These calculated values have been blurred a little, so none is exact

ferroelectric orthorhombic hafnium oxide, Al–N defect pair (Al_Hf–N_O)
functional: approximate hybrid DFT (HSE06)
binding energy (Al_Hf⁻ + N_O⁻ ⇌ (Al_Hf-N_O)²⁻, positive if bound): -0.37 eV

alpha-Al2O3 in R-3c, Ga on Al's site next to a vacancy of Al
functional: approximate hybrid DFT (HSE06)
remark: Ga_Al–v_Al can rearrange into a lower defect
acceptor ionization energy (0/-): 1.55 eV